Machine-learning estimates, not calculations

Task: estimate the ML-predicted r2SCAN+rVV10 result for cubic SrO(100) with a chalcopyrite AgInTe<sub>2</sub>(110) overlayer.
Answer: work of interfacial separation 0.39 J m⁻²

Q: What does ML-predicted r2SCAN+rVV10 give for cubic TaIr<sub>3</sub>(110) with a face-centered cubic Pt(110) overlayer?
A: The work of interfacial separation is 6.9 J m⁻².

Q: What does ML-predicted r2SCAN+rVV10 give for MAX-phase Zr<sub>2</sub>InN(10-10) with an orthorhombic Ti<sub>6</sub>Ge<sub>5</sub>(011) overlayer?
A: The work of interfacial separation is 2.31 J m⁻².

Task: estimate the ML-predicted r2SCAN+rVV10 result for Sr(001) on Al-ended Ti2AlN(0001) (211 MAX structure) (remark: this method has passed no lab check, and failed one on pairs that react).
Answer: work of separation (WoS) 1.29 J m⁻²

Q: What does ML-predicted r2SCAN+rVV10 give for P6/mmm YSi2(11-20) on P-3m1 CaMg2Bi2(0001) (remark: this method failed a lab check: work of separation)?
A: The work of interfacial separation is 0.95 J m⁻².

Task: estimate the ML-predicted r2SCAN+rVV10 result for Pnma PdSi(011) on P-62m CaAgAs(10-10) (remark: this method failed a lab check: work of separation).
Answer: work of interfacial separation 1.82 J m⁻²

Q: What does ML-predicted r2SCAN+rVV10 give for monoclinic MoTe<sub>2</sub>(001) with a CsCl-type YAg(110) overlayer?
A: The work of interfacial separation is 1.45 J m⁻².

Task: estimate the ML-predicted r2SCAN+rVV10 result for Pnma PdGe(111) on P63/mmc NiAs(10-10).
Answer: work of interfacial separation 1.68 J m⁻²